Rough figures, taken from calculations and perturbed at random

{"formula": "wurtzite aluminium nitride", "sg": "P63mc", "case": "(Va_Al + Sc_Al) complex", "xc": "approximate HSE06", "remark": "Sc_Al–v_Al can rearrange into a lower defect", "Ec − ε(0/-) [eV]": 4.26}
{"formula": "rutile germanium oxide", "case": "(H_i + Va_Ge) complex", "xc": "approximate HSE06", "remark": "v_Ge–H_i can rearrange into a lower defect; v_Ge can rearrange into a lower defect", "association energy (Fermi level in the middle of the gap, energy released on pairing) [eV]": 3.18}
{"formula": "monoclinic zirconium oxide", "sg": "P21/c", "case": "(Va_O + Cl_O) complex", "xc": "approximate HSE06", "association energy ((Cl_O-Va_O)^{0} formed from Cl_O^{0} + Va_O^{0}, energy released on pairing) [eV]": 0.53}
{"formula": "α-aluminium oxide", "sg": "R-3c", "case": "(Ge_Al + C_Al) complex", "xc": "approximate HSE06", "remark": "C_Al–Ge_Al(-2) has rearranged away from the named sites; the host may rearrange around C_Al–Ge_Al(-2)", "ε(0/2-) − Ev [eV]": 5.06}
{"formula": "diamond-cubic carbon", "case": "Ar diffusing interstitially, q=0", "xc": "approximate r²SCAN", "remark": "At the highest saddle the closed shell isn't the lowest electronic state", "ΔEm for 3D migration [eV]": 2.68}
{"formula": "4H-carborundum", "case": "(P_Si + Cl_C) complex", "xc": "approximate HSE06", "association energy (Fermi level at the conduction band minimum, energy released on pairing) [eV]": 1.43}
{"formula": "quartz (silicon dioxide)", "sg": "P3221", "case": "(Cu_i + Hf_Si) complex", "xc": "approximate HSE06", "association energy (Fermi level at the valence band maximum, energy released on pairing) [eV]": 0.35}
{"formula": "monoclinic hafnium dioxide", "sg": "P21/c", "case": "(Si_Hf + Ca_Hf) complex", "xc": "approximate HSE06", "remark": "the host may rearrange around Ca_Hf–Si_Hf(0); the host may rearrange around Ca_Hf(0)", "association energy (neutral pair from neutral constituents, energy released on pairing) [eV]": 1.34}